Surrogate-model predictions

## SiC (F-43m), As in interstitial configuration, q = +3, 3C
estimated HSE06 results
migration barrier: 3.6 eV

## ZrO2, vacancy-mediated In_Zr (V_Zr partner) in charge state -5, tetragonal
surrogate r2SCAN results
rate-limiting migration barrier: 2.7 eV

## CdTe (F-43m), substitutional Sn on the Cd sublattice diffusing with a Cd vacancy, q = -2, zinc-blende
ML-estimated r2SCAN results
migration enthalpy: 1.35 eV

## Al2O3, interstitial S atoms with charge 0, corundum
ML-predicted r2SCAN results
migration barrier: 1.53 eV